Surrogate-model predictions

Crystal & Theory & Remark & Work of separation [J/m²] \\
\hline
Yb(100)/Mo3Si(100) interface & surrogate r²SCAN+rVV10 & - & 2.6 \\
Pnma Nb2C(100) on Fm-3m TmN(100) & surrogate r²SCAN+rVV10 & this method failed a lab check: work of separation & 2.7 \\
CoSi(100)/SrCuAs(10-12) interface & surrogate r²SCAN+rVV10 & this method failed a lab check: work of separation & 1.8 \\
Nb3S4(10-10)/fcc Co(110) interface & surrogate r²SCAN+rVV10 & - & 2.2 \\
P42/nmc HfO2(001) on R3m Ga3PO7(11-20) & surrogate r²SCAN+rVV10 & - & 1.8 \\
CoPt(101)/TiSi2(001) (Fddd) interface & surrogate r²SCAN+rVV10 & - & 4.5 \\
P4/nmm Ba2OTe(001) on P63/mmc MoS2(0001) & surrogate r²SCAN+rVV10 & - & 0.4 \\
SrPd2(100)/TaP(001) interface & surrogate r²SCAN+rVV10 & - & 3.2 \\
Ti3Al(10-10)/TbHg(100) interface & surrogate r²SCAN+rVV10 & - & 3.1 \\
Ta(110)/TaSi2(10−11) & surrogate r²SCAN+rVV10 & this method has passed no lab check, and failed one on pairs that react & 4.3 \\
Pt6Si5(001)/ThN(100) interface & surrogate r²SCAN+rVV10 & - & 3 \\
MoP(10-11)/SrO(100) interface & surrogate r²SCAN+rVV10 & this method failed a lab check: work of separation & 1 \\
Ir2P(111)/PrB6(111) interface & surrogate r²SCAN+rVV10 & - & 2.6 \\
Hf3Ge2(110)/YNi2(110) interface & surrogate r²SCAN+rVV10 & - & 4.1 \\
Pd(111)/hexagonal Si3N4(0001) interface & surrogate r²SCAN+rVV10 & this method failed a lab check: work of separation & 3 \\
Sc2Te3(001)/tetragonal PbTiO3(100) interface & surrogate r²SCAN+rVV10 & - & 0.9 \\
F-43m TmNiSb(110) on Ibam SiSe2(010) & surrogate r²SCAN+rVV10 & - & 0.8 \\
MgB2(10-11)/ErMg(111) interface & surrogate r²SCAN+rVV10 & - & 2.5 \\
R-3m Bi3Se4(0001) on P-31c Ti3O(0001) & surrogate r²SCAN+rVV10 & - & 3.3 \\
P63/mmc Mg(0001) on Pnma FeB(110) & surrogate r²SCAN+rVV10 & - & 1.8 \\
NbSi2(10-10)/NbIr(101) interface & surrogate r²SCAN+rVV10 & - & 4.1 \\
Ta(110)/VC(001) & surrogate r²SCAN+rVV10 & this method has passed no lab check, and failed one on pairs that react & 4.6 \\
K(110) on BN(0001) (layered boron nitride structure) & surrogate r²SCAN+rVV10 & this method failed its lab check & 0.2 \\
WSi2(001)/ScGe(111) interface & surrogate r²SCAN+rVV10 & - & 2.4 \\
Ti2N(110)/Mo2GaC(10-12) interface & surrogate r²SCAN+rVV10 & - & 4.9 \\
Nb3Se4(10-10)/K2PtCl4(001) interface & surrogate r²SCAN+rVV10 & this method failed a lab check: work of separation & 0.8 \\
Ta2C(0001)/SrBiO3(011) interface & surrogate r²SCAN+rVV10 & this method failed a lab check: work of separation & 3.8 \\
I41/amd YSi2(001) on Fm-3m Rh(110) & surrogate r²SCAN+rVV10 & - & 5 \\
Mg(10-10)/SrAl4O7(110) interface & surrogate r²SCAN+rVV10 & this method failed a lab check: work of separation & 1.3 \\
Fd-3m LaRh2(111) on C2/c ZnSiO3(110) & surrogate r²SCAN+rVV10 & this method failed a lab check: work of separation & 1.8 \\
YPd3(100)/AlInAs2(112) [zincblende (110)] interface & surrogate r²SCAN+rVV10 & this method failed a lab check: work of separation & 2.3 \\
Ag(111)/CuGaSe2(103) interface & surrogate r²SCAN+rVV10 & this method failed a lab check: work of separation & 1.1 \\